Surrogate-model predictions for real and hypothetical materials (not calculations)

With ML-r2SCAN+U, we obtain for HfP<sub>2</sub>O<sub>6</sub> in Cm an estimated band gap of 5.4 eV.
With ML-r2SCAN+U, we obtain for Cu2MoPo6 in P42/mnm an estimated band gap of 0.0 eV.